{"compound": "MnMo2B4", "space_group": "Immm, #71", "method": "ML-r²SCAN+rVV10", "bulk modulus [GPa]": 286}